Neural-network predictions for real and hypothetical materials (not simulated directly).

AgAlS2 [I-42d, #122], migration of the Ag interstitial, ion charge: 1, path: the easiest / ML-r2SCAN on a learned potential's paths / migration barrier: 0.06 eV
Cs16Mg7CdI8Br24(2 2 -1) surface [Cm, #8] / ML-r²SCAN / surface energy: 0.13 J/m²
Ca4Ti3Sn3Pb2O20 [R-3m], (0001) surface / ML-r2SCAN+rVV10 / surface energy: 1.10 J/m²
TiAl4C4 [P-3m1, #164] / ML-r2SCAN, quasi-harmonic to first order / mean linear thermal expansion at 300 K by r2SCAN: 6.5 10⁻⁶/K
melt-quenched amorphous Al19Ga19Sr2.4O59.5 / an ML model of a learned potential / density: 3.68 g/cm³
P-6m2 WN(10-10) on F-43m BeS(110) / ML-r2SCAN+rVV10 (remark: this method failed a lab check) / work of separation: 0.41 J/m²
amorphous B67Zr33 at 3.021 g/cm³ / ML-r2SCAN+rVV10 (remark: a learned potential made the glass) / Young's modulus: 359 GPa
Nb3Ga2/InAlAs2(001) interface / ML-r2SCAN with HSE06 band edges (remark: this method failed a lab check) / electron barrier: 0.57 eV
Pd3P/Si(001) interface, with H segregated at the interface / ML-r²SCAN / interface energy: 0.24 J/m²
ZnIn2Se4 [I-4], Zn migration by the interstitial mechanism, charge: 2, path: the easiest / ML-r2SCAN+rVV10 on a learned potential's paths / migration barrier: 1.05 eV
CsGeTe2(10-14) surface [R-3m, #166] / ML-r2SCAN+rVV10 / surface energy: 0.21 J/m²
melt-quenched amorphous B19.8Al13.7Si6.9O50.6N8.9 / ML-r2SCAN+rVV10 (remark: a learned potential made the glass) / density: 2.35 g/cm³